Rough figures, taken from calculations and perturbed at random.

The approximate r²SCAN+rVV10 with HSE06 band edges number for the conduction offset (film less substrate) of the LaLuO3(100) [Pnma]/AgBr(110) [Fm-3m] heterojunction is about 3.4 eV.
If approximate PBE0 is used for the N_{O}-Ge_{Y} complex in cubic yttria, the resulting binding energy (positive if they attract) (Ge_Y(+1) + N_O(-1) → Ge_Y–N_O(0)) is 1.31 eV.
For the Si(111)/Nb5Si3 interface, with Ca segregation (remark: this method failed its lab check), the hole barrier at the approximate r²SCAN with HSE06 band edges level of theory is 1.21 eV.
Entry for N_{O} in cubic yttria: approximate HSE06 metastable transition level below conduction band (+1/0) = about 4.0 eV.
If you need the vacancy formation energy for diffusion of Ir-site Ta via Ir vacancies in fcc iridium (Fm-3m), approximate r2SCAN gives about 2.06 eV.
According to approximate r2SCAN, the segregation energy (from the interior of Si) for Al replacing Ge or Si at the interface between Ge and the Si(110) substrate (0.8×10¹⁴ atoms/cm²) equals about -0.5 eV.
